formula, functional, remark, interface separation energy [J/m2]
tetragonal Zr2Si(101) on cubic ZrO2(111), ML-r2SCAN+rVV10, this method failed a lab check, 1.72
"P63/mmc Na3Sb(10-10) on Fd-3m Ge(110), fit 2", ML-r2SCAN+rVV10, this method failed a lab check, 0.80
orthorhombic As2O5(101) on cubic RbF(100), ML-r2SCAN+rVV10, this method failed a lab check, 0.47
"cubic LaP(100) on zinc-blende BeTe(100), coincidence cell 2", ML-r2SCAN+rVV10, this method failed a lab check, 1.13
cubic Sc3InN(110) on cubic AlAs(110), ML-r2SCAN+rVV10, this method failed a lab check, 1.67
cubic BaS(100) on cubic BaF2(110), ML-r2SCAN+rVV10, this method failed a lab check, 0.55
cubic PbS(110) on tetragonal Ca4As2O(101), ML-r2SCAN+rVV10, this method failed a lab check, 1.07
Fm-3m TiC(100) on Fddd RuAl2(101), ML-r2SCAN+rVV10, this method failed a lab check, 2.56
trigonal BaMg2As2(0001) on Y2Te2S(0001) [R-3m], ML-r2SCAN+rVV10, this method failed a lab check, 0.38
tetragonal CuAl2(101) on hexagonal BN(0001), ML-r2SCAN+rVV10, this method failed a lab check, 0.32
I4/mmm NbGa3(112) on Cmcm ZrTe5(010), ML-r2SCAN+rVV10, this method failed a lab check, 0.73
B2 PrMg(111) on rhombohedral MgCO3(10-14), ML-r2SCAN+rVV10, this method failed a lab check, 0.69
Pnma BaI2(100) on I-42d ZnSiAs2(100), ML-r2SCAN+rVV10, this method failed a lab check, 0.37
cubic TiIr3(110) on hexagonal AlN(10-10), ML-r2SCAN+rVV10, this method failed a lab check, 2.94
orthorhombic Pb2OClF(010) on rhombohedral InGaZnO4(11-20), ML-r2SCAN+rVV10, this method failed a lab check, 0.57
cubic PbSe(100) on tetragonal PtS(101), ML-r2SCAN+rVV10, this method failed a lab check, 0.85
F-43m AlSb(110) on I-42m Cu2HgGeS4(110), ML-r2SCAN+rVV10, this method failed a lab check, 1.01
I4/mmm In(101) on Fm-3m PoO2(110), ML-r2SCAN+rVV10, this method failed a lab check, 1.06
F-43m YPtSb(110) on Fd-3m ZnAl2O4(110), ML-r2SCAN+rVV10, this method failed a lab check, 1.61
Pm-3m TlCl(100) on I41/amd NbBO4(110), ML-r2SCAN+rVV10, this method failed a lab check, 0.20
orthorhombic Ca2Ge(100) on cubic AuZn(110), ML-r2SCAN+rVV10, this method failed a lab check, 1.73
Pm-3m BaNbO3(100) on P21/c XeF3(11-1), ML-r2SCAN+rVV10, this method failed a lab check, 4.31
β-W(100) on CsCl-type YbPd(111), ML-r2SCAN+rVV10, this method failed a lab check, 3.81
I4/m Nb21S8(110) on R3c LiNbO3(11-20), ML-r2SCAN+rVV10, this method failed a lab check, 2.34